* monoclinic ScHf3O4 [P2/m], (102) face: ML-r2SCAN meta-GGA surface energy 1.41 J/m²
* trigonal AgZnInF6 [P-31c], zinc antisite on the silver site: ML-HSE06 hybrid DFT (remark: further charges may be stable) transition level above valence band (+1/0) 3.31 eV
* monoclinic Sc4CO4 [C2/m], (112) face: ML-r2SCAN meta-GGA ionization potential 3.83 eV
* amorphous Si64Al31Ni5 oxynitride with 68% N: ML-r²SCAN+rVV10 (remark: a learned potential made the glass) formation energy -1.68 eV/atom
* orthorhombic MgAl2GeAs4 [Pmn21], temperature: 300: ML-r2SCAN meta-GGA mean lattice thermal conductivity with one isotope of each element at 300 K by the Boltzmann equation in r2SCAN 24.6 W/(m K)
* tetragonal NaIn2PSe2 [I-4m2]: ML-HSE06 with spin-orbit coupling where it matters, over all directions mean electron mass 0.156 electron masses
* orthorhombic K4Au2BiSb [Amm2]: ML-r2SCAN meta-GGA mean lattice thermal conductivity with one isotope of each element at 300 K by the Boltzmann equation in r2SCAN 0.58 W/(m K)
* orthorhombic MgCdS2 [Pna21]: ML-r²SCAN+rVV10 energy of formation -1.22 eV per atom